Estimated by a model fitted to DFT

At the ML-estimated hybrid DFT (HSE06) level, the Cu–Ga complex (Cu_i–Ga_i) in wurtzite GaN shows a binding energy E_b (neutral defects, isolated defects minus complex) of 1.75 eV.